# Output of a DFT surrogate for real and hypothetical materials (not first-principles results)

| Formula | Method | Remark | Electron injection barrier [eV] |
|---|---|---|---|
| amorphous Ta₀.₇Nd₀.₃O₂.₂/4H-SiC heterojunction | ML-r2SCAN with hybrid band edges | a learned potential made the glass; this method failed a lab check; 4f levels left out | 0.35 |